Estimated by a model fitted to DFT

Within surrogate r²SCAN+rVV10, a Zr₅Al₃C(101̄0)/CrB₄(100) stack is found to have a work of separation of 4.77 J/m².
Within surrogate r²SCAN+rVV10, an YZn(100)/LaRh₂(100) stack is found to have a work of separation of 3.46 J/m².
Within surrogate r²SCAN+rVV10, a ThGe(100)/TiB₂(0001) stack is found to have a work of separation of 3.35 J/m².
a RhSi(110)/PbTe(100) stack was studied in surrogate r²SCAN+rVV10 (remark: this method failed a lab check: work of separation), where its work of separation equals 0.9 J/m².
Within surrogate r²SCAN+rVV10, a NiB(010)/OsP₂(101) stack (remark: this method failed a lab check: work of separation) is found to have a work of separation of 2.74 J/m².
Within surrogate r²SCAN+rVV10, P6322 Ni3N(0001) on Fm-3m NbC(100) is found to have a work of separation of 3.48 J/m².
Within surrogate r²SCAN+rVV10, an Ag(110)/BeF₂(101̄0) stack (remark: this method failed a lab check: work of separation) is found to have a work of separation of 0.46 J/m².
Pnnm CuSe2(101) on Fm-3m NaF(100) was studied in surrogate r²SCAN+rVV10 (remark: this method failed a lab check: work of separation), where its work of separation equals 0.25 J/m².
Within surrogate r²SCAN+rVV10, a MgBr₂(0001)/SrIn₂O₄(101) stack is found to have a work of separation of 0.22 J/m².
Within surrogate r²SCAN+rVV10, an AgScO₂(0001)/BaZnOS(010) stack is found to have a work of separation of 0.83 J/m².
an Al₂TiO₅(010)/CaSb₂O₆(101̄1) stack was studied in surrogate r²SCAN+rVV10, where its work of separation equals 1.15 J/m².
Within surrogate r²SCAN+rVV10, R-3c LaCuO3(01-12) on P63/mmc PdTe(10-10) is found to have a work of separation of 1.55 J/m².